AcZrNpF10 (Imma)
functional: ML-r2SCAN and HSE06
static dielectric constant ε_0: 9

Sb (R-3m), dilute limit of V doping
functional: ML-r2SCAN+rVV10
impurity solution energy relative to its pure element: 1.0 eV

BiY6 (R-3)
functional: ML-DFT (r2SCAN)
formation energy: -0.2 eV atom⁻¹

B3GaSeS5 (P31), Mg on B's site
functional: an ML model of the study of a defect (r2SCAN, against HSE06's band edges, with one trapped carrier's self-interaction removed)
remark: further charges may be stable
formation energy of the defect with the Fermi level at mid-gap, under growth conditions that favour it: 1.2 eV

AlGaBaTe4 (P4/nbm), N-for-Te substitution (N_{Te}), growth conditions giving the lowest defect formation energy
functional: ML-r2SCAN+rVV10 with HSE06 band edges
remark: further charges may be stable
formation energy with the Fermi level at midgap: 3.7 eV

SbCoRhO6 (P63mc)
functional: ML-DFT (r2SCAN)
Drude plasma frequency: 0.7 eV

Ho2CTe (R-3m), (10-17) face
functional: ML-DFT (r2SCAN)
E_vac − E_F: 4.2 eV

PdEuSb2 (P4/nmm), neutral Eu vacancy (V_{Eu}), europium-rich environment
functional: ML-r2SCAN+rVV10
formation energy: 3.8 eV

a-La0.6Lu0.4O1.5/Si stack
functional: ML-r2SCAN with hybrid band edges
remark: a learned potential made the glass; this method failed a lab check
ΔE_c (La0.6Lu0.4O1.5 relative to Si): 1.8 eV

Mg(0001) bonded to TiO2-terminated cubic perovskite-structured SrTiO3(001)
functional: ML-r2SCAN+rVV10
remark: this method failed a lab check
work of separation (WoS): 1.3 J m-2

CuScTe2 (P3m1)
functional: ML-r2SCAN+rVV10
electron effective mass m*: 0.7 m_e

AlP0.1875Sb0.8125/In0.625Ga0.375As0.4375P0.5625 heterojunction on a (001) InP substrate
functional: ML-HSE06 + spin-orbit coupling
remark: this method failed a lab check
ΔE_c (In0.625Ga0.375As0.4375P0.5625 relative to AlP0.1875Sb0.8125): -0.6 eV